Output of a DFT surrogate for possibly hypothetical materials (not simulated directly):

We ran ML-r2SCAN on Ba21OSe6S8F12 [P31m] and found that its formation energy per atom is -3.05 eV per atom.
We ran ML-r2SCAN on Li2BaPt3 [P6/mmm] and found that its formation energy per atom is -0.73 eV per atom.